Estimates, from a fitted model

For each compound: ML-estimated energy of formation [eV/atom]; ML-estimated mean atomic volume [Å^3]; ML-estimated modulus of rigidity [GPa]; ML-estimated Young's modulus E [GPa]
BaTaSb3O10 -2.24 14.57 56 140
Zn0.98Rh0.02Ag -0.07 15.64 26.9 74
V2WC (No. 194) -0.31 11.93 121 305
HfAl1.49Zn1.51 -0.44 16.55 75 184
HfSi2O6 -3.40 12.63 69 174
SiBi 0.04 27.8 18.4 46.9
SnIN -0.07 25.0 22.1 55
Hf5W2 (R-3m) -0.04 20.3 45.7 121
Tm6WO12 -3.63 13.11 74 195
Ba6Sr3Ge2P2O18 -3.05 15.76 40.4 102
Nd3BiSeBr10 -1.75 31.6 10.4 26.8
AgHfOP -1.66 15.16 59 151
Pt2Fe -0.22 14.27 88 231
K2BeCl4 (No. 62) -2.11 25.9 8.3 20.9
Sn3N8 0.39 12.66 63 153
Nb3Si2 -0.67 15.84 119 300
Eu2O2Ge2 -2.12 19.16 43.3 106
Cd2C6 0.55 13.97 40.1 101
CoBr2O6 -0.27 14.70 15.4 39.3
K2Ag3InO4 -1.04 18.70 17.4 46.3
KCuAsO4 -1.54 14.91 21.9 58
Au2Rh 0.11 15.79 48.6 134
NaTe -0.80 32.0 8.6 21.9
LiEu2TeH3 -0.99 17.75 28.0 67
Li3WN3 -0.76 11.48 41.1 102
NaRhF4 -2.23 12.63 25.5 65
IrP -0.60 14.25 95 245
Rb3BiS3 (No. 161) -1.08 33.4 8.0 20.7
Hf2Pt -0.89 19.46 58 156
Rb5Fe3F14 -2.84 16.11 18.4 45.5
As2BrF15 -1.77 14.65 6.4 16.2
Os0.87Pt0.13 0.00 14.12 241 593